Estimated by a model fitted to DFT

crystal & functional & remark & result \\
\hline
Al(111) on YF3(111) (β-YF3 structure) & surrogate r2SCAN+rVV10 & this method failed a lab check: a work of adhesion's change between two substrates & work of interfacial separation per unit area 0.55 J/m² \\
R-3m ScAlCO(01-12) on Pmc21 AlGaN2(010) [wurtzite (10-10)] & surrogate r2SCAN+rVV10 & - & interface separation energy 1.61 J/m² \\